Values estimated by a neural network for known or invented materials (not simulated directly):

Calculations on an amorphous SiO₂/HfO₂ gate stack with 75% P–25% W oxide dipole layer with ML-r²SCAN (remark: a learned potential made the glass; this method failed a lab check; the HfO2 is largely crystalline) yield a threshold voltage shift of -0.462 V.
Calculations on an amorphous SiO₂/HfO₂ gate stack with 75% Ag–25% V oxide dipole layer with ML-r²SCAN (remark: a learned potential made the glass; this method failed a lab check; the HfO2 is largely crystalline) yield a threshold voltage shift of -0.843 V.
With ML-r²SCAN, we obtain for amorphous SiO2/HfO2 with an oxide layer of 75% Y and 25% Ac (remark: a learned potential made the glass; this method failed a lab check; the HfO2 is largely crystalline) a threshold voltage shift of -0.459 V.
Calculations on the a-SiO₂/a-HfO₂ interface with La–Ce oxide interlayer (cation ratio 50:50, total cation dose 10.9×10¹⁴ cm⁻²) with ML-r²SCAN (remark: a learned potential made the glass; this method failed a lab check; the HfO2 is largely crystalline) yield a threshold voltage shift of -0.543 V.
With ML-r²SCAN, we obtain for an amorphous SiO₂/HfO₂ gate stack with 50% Ca–50% Dy oxide dipole layer (remark: a learned potential made the glass; this method failed a lab check; the HfO2 is largely crystalline) a threshold voltage shift of -0.663 V.
With ML-r²SCAN, we obtain for amorphous SiO2/HfO2 with an oxide layer of 75% Ba and 25% Yb (remark: a learned potential made the glass; this method failed a lab check; the HfO2 is largely crystalline) a threshold voltage shift of -1.164 V.
Calculations on an amorphous SiO₂/HfO₂ gate stack with 75% Ag–25% Lu oxide dipole layer with ML-r²SCAN (remark: a learned potential made the glass; this method failed a lab check; the HfO2 is largely crystalline) yield a threshold voltage shift of -0.870 V.
With ML-r²SCAN, we obtain for an amorphous SiO₂/HfO₂ gate stack with 75% C–25% Lu oxide dipole layer (remark: a learned potential made the glass; this method failed a lab check; the HfO2 is largely crystalline) a threshold voltage shift of -0.460 V.
Calculations on an amorphous SiO₂/HfO₂ gate stack with 75% Bi–25% Ba oxide dipole layer with ML-r²SCAN (remark: a learned potential made the glass; this method failed a lab check; the HfO2 is largely crystalline) yield a threshold voltage shift of -0.994 V.
With ML-r²SCAN, we obtain for an amorphous SiO₂/HfO₂ gate stack with 75% Nb–25% Lu oxide dipole layer (remark: a learned potential made the glass; this method failed a lab check; the HfO2 is largely crystalline) a threshold voltage shift of -0.095 V.
Calculations on amorphous SiO2/HfO2 with an oxide layer of 75% Ti and 25% Cs with ML-r²SCAN (remark: a learned potential made the glass; this method failed a lab check; the HfO2 is largely crystalline) yield a threshold voltage shift of -0.651 V.
With ML-r²SCAN, we obtain for an amorphous SiO₂/HfO₂ gate stack with 75% Ba–25% U oxide dipole layer (remark: a learned potential made the glass; this method failed a lab check; the HfO2 is largely crystalline) a threshold voltage shift of -0.906 V.
Calculations on an amorphous SiO₂/HfO₂ gate stack with 75% Dy–25% Ge oxide dipole layer with ML-r²SCAN (remark: a learned potential made the glass; this method failed a lab check; the HfO2 is largely crystalline) yield a threshold voltage shift of -0.312 V.
Calculations on an amorphous SiO₂/HfO₂ gate stack with 50% B–50% Hg oxide dipole layer with ML-r²SCAN (remark: a learned potential made the glass; this method failed a lab check; the HfO2 is largely crystalline) yield a threshold voltage shift of -0.678 V.
Calculations on an amorphous SiO₂/HfO₂ gate stack with 75% Mo–25% Zr oxide dipole layer with ML-r²SCAN (remark: a learned potential made the glass; this method failed a lab check; the HfO2 is largely crystalline) yield a threshold voltage shift of -0.212 V.
Calculations on the a-SiO₂/a-HfO₂ interface with Be–Nb oxide interlayer (cation ratio 50:50, total cation dose 3.6×10¹⁴ cm⁻²) with ML-r²SCAN (remark: a learned potential made the glass; this method failed a lab check; the HfO2 is largely crystalline) yield a threshold voltage shift of -0.029 V.